hexagonal AgCu2 [P6/mmm]
functional: ML-r2SCAN meta-GGA
lowest plasma frequency: 7.96 eV